Estimates from a network trained on simulations for known or invented materials:

With ML-r²SCAN+rVV10, we obtain for rhombohedral Sb3Te7 [No. 166] a modulus of elasticity in shear of 11.0 GPa.
With ML-r²SCAN+U, we obtain for Ti3SnNb2O13 [P2/m] a modulus of elasticity in shear of 90 GPa.
Calculations on tetragonal RhPt5 [No. 123] with ML-DFT-r2SCAN yield a modulus of elasticity in shear of 77 GPa.
With ML-DFT-r2SCAN, we obtain for HfScTa6N6 [Pm-3m] a modulus of elasticity in shear of 163 GPa.
With ML-DFT-r2SCAN, we obtain for Sc2GaN [P63/mmc] a modulus of elasticity in shear of 82 GPa.
With ML-DFT-r2SCAN, we obtain for hexagonal Hf3Ga2Co2PoGe4 [No. 193] a modulus of elasticity in shear of 58 GPa.
Calculations on monoclinic MgTcRhO3 [No. 12] with ML-DFT-r2SCAN yield a modulus of elasticity in shear of 93 GPa.
Calculations on Ni6GaZn [Cmmm] with ML-DFT-r2SCAN yield a modulus of elasticity in shear of 85 GPa.
Calculations on NH4AlF4 [P42/mbc] with ML-r²SCAN+rVV10 yield a modulus of elasticity in shear of 36.8 GPa.
With ML-r²SCAN+U, we obtain for tetragonal Cu2MgO4 [No. 141] a modulus of elasticity in shear of 34.0 GPa.
With ML-r²SCAN+rVV10, we obtain for triclinic C22H18CaN8O8 [No. 2] a modulus of elasticity in shear of 7.4 GPa.
Calculations on triclinic Ca2Po6As3Pd4 [No. 2] with ML-DFT-r2SCAN yield a modulus of elasticity in shear of 15.3 GPa.